Values estimated by a neural network for materials that may not exist (not calculations).

crystal	space group	theory	result
Ta3In	Immm	ML-r²SCAN	imaginary dielectric function ε2 (interband only) at 3 eV 18.5
trigonal Al₂CuY₃	P3̄m1	ML-r²SCAN	plasmonic figure of merit −ε′/ε″ at 633 nm 0.00